Estimated by a model fitted to DFT

| crystal | theory | work of separation [J/m²] |
|---|---|---|
| loellingite FeAs2(101)/hexagonal SrCuAs(10-10) stack | surrogate r2SCAN+rVV10 | 1.25 |